Machine-learned estimates follow: all values approximate what the named method would give, and none is a calculation or measurement. Some random noise has been added.

For Ag(001) bonded to CdF2(111) (fluorite structure) with 7.0 atoms of C per square nanometre in between (remark: this method failed a lab check: a work of adhesion's change between two substrates), ML-predicted r2SCAN+rVV10 gives the relaxed film-substrate work of separation as 0.45 J/m².
Density functional theory with ML-predicted r2SCAN+rVV10 puts the interfacial work of separation for the Sn(100)/rhombohedral trifluoride-type AlF3(01-12) junction incorporating 4.2 atoms of H per square nanometre (remark: this method failed a lab check: a work of adhesion's change between two substrates) at 0.4 J/m².
Our ML-predicted r2SCAN estimate of the relaxed work of separation (cost per unit area of detaching the film, with the impurity on the more favourable face) for an overlayer of CuAu(101) on Hf-ended aluminium diboride-type HfB2(0001) with F at 1/2 monolayer coverage at the buried interface (remark: not checked against measurements) is 0.8 J/m².
Note that the ML-predicted r2SCAN relaxed work of separation (cost per unit area of detaching the film, with the impurity on the more favourable face) for NiAl(110) on rock salt-type TaN(110) with Cl impurities at 8.6e14 cm⁻² where the two meet (remark: not checked against measurements) is 0.5 J/m2.
For a system consisting of a layer of CuAu(101) on a substrate of Zr-ended aluminium diboride-type ZrB2(0001) with F impurities at 3.8e14 cm⁻² sandwiched between them (remark: not checked against measurements), the ML-predicted r2SCAN film-substrate work of separation (including relaxation, with the impurity remaining on the surface where it is more stable) is 1.6 J/m2.
